Values estimated by a neural network.

We ran ML-r2SCAN on orthorhombic CuGe₄P₂Pd in Amm2 and found that its interband ε2 (1.5 eV) is 22.0.